{"compound": "monoclinic W₃Cs₂O₈F₄", "space_group": "#5", "method": "ML-DFT-r2SCAN", "splitting of the top two valence bands [eV]": 0.059}
{"compound": "Li2ScAsSe4", "space_group": "P2/m", "method": "ML-DFT-r2SCAN", "splitting of the top two valence bands [eV]": 0.747}
{"compound": "rhombohedral Y₆Sr₇SCl₃₀", "space_group": "#148", "method": "ML-DFT-r2SCAN", "splitting of the top two valence bands [eV]": 0.000}
{"compound": "CsICl6", "space_group": "R-3m", "method": "ML-r2SCAN+rVV10", "splitting of the top two valence bands [eV]": 0.408}
{"compound": "monoclinic ScAsS₄", "space_group": "#14", "method": "ML-r2SCAN+rVV10", "splitting of the top two valence bands [eV]": 0.074}
{"compound": "tetragonal GdTeF", "space_group": "#129", "method": "ML-DFT-r2SCAN", "splitting of the top two valence bands [eV]": 0.000}
{"compound": "orthorhombic Ga₂RbCsAs₂O₇", "space_group": "#44", "method": "ML-DFT-r2SCAN", "splitting of the top two valence bands [eV]": 0.382}
{"compound": "triclinic AgCu₆In₄TeF₂₄", "space_group": "#2", "method": "ML-DFT-r2SCAN", "splitting of the top two valence bands [eV]": 0.202}
{"compound": "triclinic TiZrBi₂O₇", "space_group": "#1", "method": "ML-DFT-r2SCAN", "splitting of the top two valence bands [eV]": 0.168}
{"compound": "trigonal CaBaH₃I", "space_group": "#156", "method": "ML-DFT-r2SCAN", "splitting of the top two valence bands [eV]": 1.398}
{"compound": "orthorhombic CrNa₂RbH₆", "space_group": "#58", "method": "ML-DFT-r2SCAN", "splitting of the top two valence bands [eV]": 0.001}
{"compound": "C14H8Se2", "space_group": "P21/c", "method": "ML-DFT-r2SCAN", "splitting of the top two valence bands [eV]": 0.001}
{"compound": "Bi2Sr6Te9", "space_group": "Cmcm", "method": "ML-r2SCAN+rVV10", "splitting of the top two valence bands [eV]": 0.006}
{"compound": "tetragonal SiPS", "space_group": "#92", "method": "ML-DFT-r2SCAN", "splitting of the top two valence bands [eV]": 0.005}
{"compound": "rhombohedral YRb₂IO₆", "space_group": "#166", "method": "ML-DFT-r2SCAN", "splitting of the top two valence bands [eV]": 0.009}
{"compound": "rhombohedral K₂MgSe₂O₆", "space_group": "#166", "method": "ML-DFT-r2SCAN", "splitting of the top two valence bands [eV]": 0.033}
{"compound": "cubic N₂H₈AgGaF₆", "space_group": "#225", "method": "ML-DFT-r2SCAN", "splitting of the top two valence bands [eV]": 0.002}
{"compound": "orthorhombic Mg₃H₅Cl", "space_group": "#63", "method": "ML-DFT-r2SCAN", "splitting of the top two valence bands [eV]": 0.275}
{"compound": "Ba2YGaS5", "space_group": "P-1", "method": "ML-r2SCAN+rVV10", "splitting of the top two valence bands [eV]": 0.016}
{"compound": "orthorhombic SnSrS₂", "space_group": "#72", "method": "ML-DFT-r2SCAN", "splitting of the top two valence bands [eV]": 0.992}
{"compound": "monoclinic Zn₂Ba₂S₆", "space_group": "#14", "method": "ML-r2SCAN+rVV10", "splitting of the top two valence bands [eV]": 0.006}
{"compound": "Cs2(N3)Cl", "space_group": "P4/mbm", "method": "ML-r2SCAN+rVV10", "splitting of the top two valence bands [eV]": 0.002}
{"compound": "rhombohedral Sr₄Se₃S", "space_group": "#166", "method": "ML-r2SCAN+rVV10", "splitting of the top two valence bands [eV]": 0.000}
{"compound": "rhombohedral BeMgC", "space_group": "#160", "method": "ML-DFT-r2SCAN", "splitting of the top two valence bands [eV]": 0.014}